Machine-learning estimates, not calculations

* tetragonal CuPN2(110) covered by rhombohedral CaCN2(01-12): surrogate r2SCAN+rVV10 work of separation 0.98 J/m²
* cubic C(111) covered by tetragonal Sn(101): surrogate r2SCAN+rVV10 (remark: this method failed a lab check: work of separation) work of separation 3.31 J/m²
* Sb(0001) on PtCoO2(01−12) (delafossite structure): surrogate r2SCAN+rVV10 (remark: this method has passed no lab check, and failed one on pairs that react) work of separation 0.87 J/m²
* hexagonal ScAl3C3(0001) covered by hexagonal MoN(11-20): surrogate r2SCAN+rVV10 (remark: this method failed a lab check: work of separation) work of separation 2.19 J/m²